Surrogate-model predictions for possibly hypothetical materials (not calculations).

When Fd-3m Ge(111) on Fm-3m Ac(111) is calculated with ML-r2SCAN+rVV10 (remark: this method failed a lab check), the work of separation is 2.53 J/m².
When Cmcm BaPd(010) on Fm-3m YN(100) is calculated with ML-r2SCAN+rVV10 (remark: this method failed a lab check), the work of separation is 0.63 J/m².
When Cmcm CsCuO(100) on P63/mmc Er(0001) is calculated with ML-r2SCAN+rVV10 (remark: this method failed a lab check), the work of separation is 1.53 J/m².
When tetragonal CuInSe<sub>2</sub>(101) grown on tetragonal SrWO<sub>4</sub>(001) is calculated with ML-r2SCAN+rVV10 (remark: this method failed a lab check), the work of separation is 0.43 J/m².
When rhombohedral Bi<sub>4</sub>Te<sub>3</sub>(10-14) grown on cubic MnS(100) is calculated with ML-r2SCAN+rVV10 (remark: this method failed a lab check), the work of separation is 0.41 J/m².
When Pm-3m KMgF3(100) on F-43m InP(110), fit 3 is calculated with ML-r2SCAN+rVV10 (remark: this method failed a lab check), the work of separation is 0.37 J/m².
We ran ML-r2SCAN+rVV10 on P6/mmm ThIr5(10-10) on P4mm BaTiO3(100) (remark: this method failed a lab check) and found that its work of separation is 2.49 J/m².
We ran ML-r2SCAN+rVV10 on TiSi2-type RuAl<sub>2</sub>(001) grown on L12 ScRh<sub>3</sub>(100), lattice match 3 (remark: this method failed a lab check) and found that its work of separation is 4.62 J/m².
We ran ML-r2SCAN+rVV10 on hexagonal CaAgP(10-10) grown on cuprite Cu<sub>2</sub>O(110) (remark: this method failed a lab check) and found that its work of separation is 2.22 J/m².
When Ccce AuSn4(010) on Pm-3m AuZn(110) is calculated with ML-r2SCAN+rVV10 (remark: this method failed a lab check), the work of separation is 1.36 J/m².
When trigonal Sb<sub>2</sub>Te(0001) grown on trigonal MgAl<sub>2</sub>C<sub>2</sub>(10-11), lattice match 3 is calculated with ML-r2SCAN+rVV10 (remark: this method failed a lab check), the work of separation is 0.50 J/m².
We ran ML-r2SCAN+rVV10 on Fd-3m ZrW2(110) on P42/mnm TiO2(110) (remark: this method failed a lab check) and found that its work of separation is 2.74 J/m².